Surrogate-model predictions

compound & space group & system & theory & remark & result \\
\hline
monoclinic HfO2 & P21/c & nearest-neighbour configuration of the W_Hf substitutional defect and Ti substituting for Hf & surrogate HSE06 & - & binding energy of the neutral pair 0.12 eV \\
4H-SiC & - & single Mg atom replacing Si next to one Cu atom in an interstitial position & ML-HSE06 & - & binding energy of the 0 complex 1.32 eV \\
alpha-Al2O3 & R-3c & substitutional Zn on the Al sublattice paired with a N interstitial & ML-HSE06 & shallow levels aren't counted & energy of the 0/-1 transition above the valence band top 3.39 eV \\